- Cu2BS3 (Cc, monoclinic): ML-r²SCAN formation energy -0.38 eV per atom
- La6ZnCd2O12 (P-1): ML-r²SCAN hole mass 2.28 m_e